Estimates, from a fitted model

For each compound: ML-estimated work function Φ [electronvolts]; ML-estimated average atomic volume [Å³]
Ni4Sb9.9Sn2.1: 4.69, 22.7
zinc tin nitride Zn1.31Sn0.69N2: 4.66, 12.75
titanium cobalt phosphide TiCoP (space group Pnma): 4.21, 12.35
SiCu6S8Mo: 5.48, 18.49
zinc mercury gallium sulfide ZnHg4Ga2S8 (space group F-43m): 5.56, 22.7
Ce0.1Eu0.9 intermetallic: 2.56, 46.2
LiCu2Sn3 intermetallic: 4.29, 19.15
thallium bismuth indium telluride TlBi0.55In0.45Te2: 4.84, 33.3
Mo0.92Cr0.08 intermetallic: 4.50, 15.25
GeTe0.9S0.1: 4.81, 26.7
La0.19Sr0.81B6 (space group Pm-3m): 2.69, 10.56
rubidium tin trichloride: 4.63, 32.2
lanthanum strontium cadmium oxide La0.76Sr0.24CdO3: 4.66, 14.74
BaAuSeF: 4.74, 22.7
ZrS1.66Se0.34: 5.29, 23.0
lutetium iron selenide LuFeSe3: 4.62, 22.5
Li8C2AuS2BrN4: 4.61, 15.21
MgBi0.9Sb1.1Te4: 5.03, 31.1
Ga6Pr intermetallic: 3.98, 19.89
PAuBrF3: 5.50, 20.1
SnCBr3N2F5 (space group Pm-3m): 5.57, 21.9
barium vanadium phosphide Ba10VP5 (space group I4/mcm): 2.26, 36.8
calcium copper titanium oxide CaCuTi2O6: 4.83, 10.79
GePd2: 4.72, 14.68
Re0.96Ag0.04: 5.10, 14.78
silicon monotelluride: 4.71, 26.9
tin zirconium sulfide SnZr2S6: 5.32, 22.7
Sc4As0.8Ge0.2Se3 (space group I4/mmm): 3.35, 20.2
BrPbCl: 4.84, 27.5
bismuth tin sulfide Bi2SnS4: 5.31, 24.9
barium dysprosium nickel selenide BaDyNiSe3: 3.73, 25.0
manganese disilicide (space group Cmce): 4.56, 12.23